Properties predicted by machine learning for known or invented materials (not calculations).

Task: estimate the ML-r2SCAN result for hexagonal WZrSi [No. 189].
Answer: bulk modulus 197 GPa

Task: estimate the ML-r2SCAN result for rhombohedral Zr₃Ga₄C₆ [No. 166] (remark: without LO-TO splitting).
Answer: highest zone-center phonon frequency 750 cm-1